Calculated results with some random noise added

Formula, Space group, System, Method, Remark, Result
LiTaO3, -, "+4 state of interstitial Zr, rhombohedral", approximate HSE06, "The r2SCAN search in the smaller supercell gave a path whose top lies 0.2 eV above this path's highest saddle in that same cell; In r2SCAN the search met a form with two or more host atoms on other elements' sites, 1.7 eV under the path's top", hopping barrier for long-range diffusion (in all three dimensions) 4.04 eV
BAs, F-43m, "Mg on B moving with a neighbouring V_B in charge state -4, zinc-blende", approximate r2SCAN, "The guest and the vacancy have formal charges of one sign, so they may repel, and be kept together only by the definition; The r2SCAN search in 216 sites also met a path whose top is at only about 3.3 eV; The program warned of excitonic_instability at the lowest form or on the highest hop, so an electronic state may not be the lowest; At the highest saddle the closed shell isn't the lowest electronic state; In r2SCAN a state with 2 unpaired electrons is lower at the lowest form or the saddle, and no path was calculated in it", migration barrier (in all three dimensions) 3.48 eV
WC-type TaN, -, Zn_Ta with a neighbouring V_Ta, approximate r2SCAN, -, hopping barrier for long-range diffusion (within the (0 0 1) plane) 2.8 eV
In2O3, Ia-3, "interstitial Ga atoms in the +3 charge state, bixbyite", approximate r2SCAN, -, rate-limiting migration barrier (in all three dimensions) 1.2 eV
HfO2, Pca21, "Ru migration by the interstitial mechanism, polar orthorhombic, charge +1, unpaired electrons: 1", approximate r2SCAN, -, migration energy (along [0 0 1]) 2.57 eV
Sc2O3, Ia-3, "W migration by the interstitial mechanism, bixbyite, charge +6", approximate r2SCAN, "r2SCAN's barrier changed by -1.05 eV from the smaller supercell to the larger, so it may not be converged in the cell's size; In r2SCAN a form with the displaced host atom further from the guest, or the host further rearranged, lies up to 1.3 eV below the lowest compact form", hopping barrier for long-range diffusion (in all three dimensions) 2.59 eV
zinc-blende ZnSe, -, H in interstitial configuration with charge +1, approximate r2SCAN, -, migration barrier (in all three dimensions) 0.38 eV
C, Fd-3m, "0 state of S on interstitial sites, diamond-cubic", approximate HSE06, -, hopping barrier for long-range diffusion (in all three dimensions) 4.06 eV
rutile SnO2, -, +3 state of La interstitial, approximate r2SCAN, "The lowest form's or the saddle's largest moves, in the smaller cell and then in HSE06, add up to over 0.8 Å, so HSE06's value is less sure", migration energy (in all three dimensions) 2.53 eV
NiSi, Pnma, "vacancy-mediated Mg_Ni (V_Ni partner), orthorhombic", approximate r2SCAN, "2 of the search's elastic bands or relaxations gave no result, which could hide a lower path", diffusion barrier (along [0 1 0]) 2.18 eV
fluorite CaF2, -, "Zr_int in charge state +2, unpaired electrons: 2", approximate r2SCAN, "r2SCAN's barrier changed by -0.58 eV from the smaller supercell to the larger, so it may not be converged in the cell's size; The lowest form's or the saddle's largest moves, in the smaller cell and then in HSE06, add up to over 0.8 Å, so HSE06's value is less sure", migration barrier (in all three dimensions) 3.67 eV
GeO2, P3121, "Br migration by the interstitial mechanism, α-quartz, charge -1", approximate r2SCAN, -, kinetic barrier to long-range diffusion (along [0 0 1]) 0.75 eV
CdTe, -, "La on interstitial sites [+3], zinc-blende", approximate r2SCAN, "The lowest form's or the saddle's largest moves, in the smaller cell and then in HSE06, add up to over 0.8 Å, so HSE06's value is less sure", energy barrier for diffusion (excluding formation) (in all three dimensions) 1.42 eV
3C-SiC, -, B_C + V_C complex with charge +1, approximate HSE06, -, activation energy for migration (in all three dimensions) 5.32 eV
BeO, P63mc, "C_int(-2), wurtzite", approximate r2SCAN, -, migration barrier (in all three dimensions) 1.83 eV
Al2O3, R-3c, "interstitial Cl atom with charge +1, corundum", approximate r2SCAN, -, energy barrier for diffusion (excluding formation) (in all three dimensions) 1.7 eV